Q: What does ML-r²SCAN give for KSiAsTe in P6₃mc?
A: The heat of formation is -0.5 eV atom⁻¹.

Q: What does ML-r²SCAN give for c-BN(110) contacted by Mo₈P₅?
A: The specific interfacial energy is 3.9 J/m^2.

Q: What does ML-r²SCAN give for the (1 0 0) surface plane of platinum tin sulfide (PtSnS) in P2₁3 (from the bulk band edges)?
A: The VBM depth below vacuum is 5.3 eV.

Q: What does ML-r2SCAN+rVV10 give for glassy Ge₄₄Sb₂₉Se₂₇ (remark: a learned potential made the glass)?
A: The modulus of elasticity in tension is 39 GPa.

Q: What does ML-r²SCAN give for largely disordered RuTl in contact with a-Al₂O₃ (remark: a learned potential made the glass; this method failed a lab check)?
A: The effective work function is 4.1 eV.

Q: What does ML-HSE give for C on O's site in CaAlTaO5 in C2/c (remark: further charges may be stable)?
A: The (0/−) charge transition level above the VBM is 3.2 eV.

Task: estimate the ML-r2SCAN+rVV10 result for LiTiBAtCl in I4/mmm.
Answer: plasma energy ħω_p 1.6 eV

Task: estimate the ML-RPBE result for the (0001) surface plane of barium titanium selenide (BaTi₄Se₈) in R3̄m.
Answer: surface formation energy 0.2 J/m^2

Task: estimate the ML-DD-RSH-CAM result for the Sr vacancy in Sr₃GeSe₄ in I4̄3m (remark: further charges may be stable).
Answer: (0/−) charge transition level above the VBM 0.6 eV

Task: estimate the ML model of a dielectric-dependent hybrid with spin–orbit coupling result for the junction between Ba₀.₅Pb₀.₅TiO₃ and LaSc₀.₇₅In₀.₂₅O₃ on KNbO₃(001) (remark: this method failed a lab check).
Answer: conduction band step from Ba₀.₅Pb₀.₅TiO₃ to LaSc₀.₇₅In₀.₂₅O₃ 3.1 eV

Q: What does ML-r2SCAN+rVV10 give for rubidium indium selenide (Rb₅InSe₄) in P2₁/c?
A: The Tr(κL)/3 of the isotopically pure material at room temperature (BTE, r2SCAN functional) is 0.32 W/mK.

Q: What does ML-r2SCAN+rVV10 with HSE06 band edges give for a Fe dopant on a Mg site in yttrium magnesium selenide (Y₂MgSe₄) in Fd3̄m (remark: further charges may be stable)?
A: The (+/0) charge transition level above the VBM is 0.7 eV.

Task: estimate the ML-r2SCAN+rVV10 result for glassy 85.7ZrO₂-8Ta₂O₅-6.3Y₂O₃ (mol%) (remark: a learned potential made the glass).
Answer: modulus of elasticity in tension 132 GPa

Task: estimate the ML-r2SCAN+rVV10 result for Fddd TiGe2(111) on I4/mmm Ca4As2O(001) (remark: this method failed a lab check).
Answer: interface separation energy 0.8 J/m^2

Q: What does ML-r²SCAN give for GaCu4Mo2O9 in Pm?
A: The predicted bandgap energy is 0.0 eV.

Task: estimate the ML-HSE result for magnesium manganese cadmium selenide (Mg₂MnCd₂Se₅) in Pnn2.
Answer: ion-clamped dielectric constant 5.0